Surrogate-model predictions.

At the ML model of a learned potential level, amorphous Ga31Se69 shows a mass per unit volume of 4.46 g cm⁻³.
According to ML-r2SCAN meta-GGA, the (10-13) surface of Sc3OsCu2 in P-3m1 has an E_ads(H) from r2SCAN of -1.07 eV.
At the ML-r2SCAN meta-GGA level, Pr2Ga6TeO10 in P1, triclinic shows an isotopically pure average lattice thermal conductivity at 300 K (r2SCAN, BTE) of 2.19 W/(m·K).
According to ML-r2SCAN meta-GGA, a (100) slab of titanium digermanide (TiGe2) in I4_1/amd, tetragonal has a workfunction of 4.47 eV.
According to ML-r2SCAN meta-GGA, the interface between crystalline La3Ir and a-Al2O3 (remark: a learned potential made the glass; this method failed a lab check) has an effective metal work function of 3.30 eV.
At the ML-r²SCAN+U level, Gd2CrFe6Bi7O23 in P-1 shows a conduction-band effective mass of 3.4 m_e.
According to ML-r²SCAN+rVV10, Cu2HgGeTe4 in Pmn2_1, orthorhombic has a bulk modulus of 54 GPa.
At the ML-r2SCAN meta-GGA level, a (21-31) slab of Fe3Si2Pb in R-3, rhombohedral shows a workfunction of 4.29 eV.